Machine-learning estimates, not calculations

Task: estimate the ML-predicted r2SCAN+rVV10 result for α-Al(110)/tetragonal BaTiO₃(100) (remark: this method failed a lab check: work of separation).
Answer: work of separation W_sep 1.5 J/m²

Q: What does ML-predicted r2SCAN+rVV10 give for tetragonal YSi₂(101)/monoclinic AlNbO₄(201̄) (remark: this method failed a lab check: work of separation)?
A: The work of separation W_sep is 1 J/m².

Task: estimate the ML-predicted r2SCAN+rVV10 result for bcc K(111)/rhombohedral YI₃(0001) (remark: this method failed a lab check: work of separation).
Answer: work of separation W_sep 0.3 J/m²

Q: What does ML-predicted r2SCAN+rVV10 give for Pnma CoB(001) on C2/m Ni3Sn4(100)?
A: The work of separation W_sep is 4 J/m².

Task: estimate the ML-predicted r2SCAN+rVV10 result for antiperovskite Na₃OCl(100)/cubic LaP(100).
Answer: work of separation W_sep 1.7 J/m²

Task: estimate the ML-predicted r2SCAN+rVV10 result for pyrite-type PdAs₂(110)/cubic SrF₂(110) (remark: this method failed a lab check: work of separation).
Answer: work of separation W_sep 0.4 J/m²

Task: estimate the ML-predicted r2SCAN+rVV10 result for Cmcm HfGe2(010) on Fd-3m Si(100) (remark: this method failed a lab check: work of separation).
Answer: work of separation W_sep 3.1 J/m²

Q: What does ML-predicted r2SCAN+rVV10 give for cubic Laves phase YNi₂(111)/tetragonal CrO₂(110)?
A: The work of separation W_sep is 3.4 J/m².

Task: estimate the ML-predicted r2SCAN+rVV10 result for Fd-3m SrPd2(111) on Pnna SnWO4(010) (remark: this method failed a lab check: work of separation).
Answer: work of separation W_sep 2.6 J/m²

Q: What does ML-predicted r2SCAN+rVV10 give for Fd-3m LiGa(111) on I4/mmm NbPd3(001)?
A: The work of separation W_sep is 2.5 J/m².

Task: estimate the ML-predicted r2SCAN+rVV10 result for cubic CuBr(110)/orthorhombic Sr₂Nb₂O₇(010).
Answer: work of separation W_sep 0.5 J/m²

Q: What does ML-predicted r2SCAN+rVV10 give for Fm-3m ThSe(100) on P4/mbm Mo3B2(110)?
A: The work of separation W_sep is 3 J/m².

Task: estimate the ML-predicted r2SCAN+rVV10 result for Pnma PdSi(101) on Fm-3m TaC(100).
Answer: work of separation W_sep 1.9 J/m²

Q: What does ML-predicted r2SCAN+rVV10 give for cubic CoAl(110)/orthorhombic ZrPtGe(100)?
A: The work of separation W_sep is 3.7 J/m².

Task: estimate the ML-predicted r2SCAN+rVV10 result for hexagonal V₂AlC(0001)/tetragonal Ba₂PbO₄(001) (remark: this method failed a lab check: work of separation).
Answer: work of separation W_sep 3.7 J/m²

Q: What does ML-predicted r2SCAN+rVV10 give for cubic LiZn(111)/bcc K(100)?
A: The work of separation W_sep is 0.5 J/m².

Task: estimate the ML-predicted r2SCAN+rVV10 result for orthorhombic NiGe(001)/monoclinic ZrSe₃(001) (remark: this method failed a lab check: work of separation).
Answer: work of separation W_sep 0.7 J/m²

Q: What does ML-predicted r2SCAN+rVV10 give for Ir(111) on RhSi(001) (FeSi structure) (remark: this method has passed no lab check, and failed one on pairs that react)?
A: The work of separation W_sep is 3.7 J/m².

Task: estimate the ML-predicted r2SCAN+rVV10 result for cubic LuMg(100)/cubic MgPd(100).
Answer: work of separation W_sep 3.7 J/m²

Task: estimate the ML-predicted r2SCAN+rVV10 result for tetragonal Hf₃Ge₂(110)/cubic Nb₃Al₂C(110).
Answer: work of separation W_sep 4.5 J/m²

Task: estimate the ML-predicted r2SCAN+rVV10 result for Cmcm ZrSi(010) on Im-3m Na(100).
Answer: work of separation W_sep 1 J/m²

Task: estimate the ML-predicted r2SCAN+rVV10 result for hexagonal LaCu₂(0001)/bcc Mo(110).
Answer: work of separation W_sep 3.7 J/m²

Q: What does ML-predicted r2SCAN+rVV10 give for tetragonal Pd₄S(001)/α-B₆O(011̄2) (remark: this method failed a lab check: work of separation)?
A: The work of separation W_sep is 3.6 J/m².

Task: estimate the ML-predicted r2SCAN+rVV10 result for Pbcn V2C(110) on Pnnm RuP2(010) (remark: this method failed a lab check: work of separation).
Answer: work of separation W_sep 4.6 J/m²

Task: estimate the ML-predicted r2SCAN+rVV10 result for orthorhombic GeSe(001)/rhombohedral UO₂F₂(0001).
Answer: work of separation W_sep 0.2 J/m²

Q: What does ML-predicted r2SCAN+rVV10 give for orthorhombic LaInO₃(110)/spinel Mg₂GeO₄(111)?
A: The work of separation W_sep is 2.8 J/m².

Q: What does ML-predicted r2SCAN+rVV10 give for Fm-3m PbSe(111) on Fm-3m SrSe(100)?
A: The work of separation W_sep is 0.3 J/m².

Q: What does ML-predicted r2SCAN+rVV10 give for hexagonal Ta₃AlC₂(0001)/orthorhombic PbO(100) (remark: this method failed a lab check: work of separation)?
A: The work of separation W_sep is 1.1 J/m².

Task: estimate the ML-predicted r2SCAN+rVV10 result for tetragonal ZrSiS(001)/hexagonal MoTe₂(0001) (remark: this method failed a lab check: work of separation).
Answer: work of separation W_sep 0.3 J/m²

Task: estimate the ML-predicted r2SCAN+rVV10 result for tetragonal Ba₂Nb₅O₉(001)/rhombohedral B₁₃C₂(011̄5).
Answer: work of separation W_sep 1.6 J/m²

Task: estimate the ML-predicted r2SCAN+rVV10 result for tetragonal TiGa₃(001)/fluorite-type PtIn₂(111).
Answer: work of separation W_sep 2 J/m²

Task: estimate the ML-predicted r2SCAN+rVV10 result for tetragonal SrGa₄(112)/cubic YZn(100).
Answer: work of separation W_sep 2.1 J/m²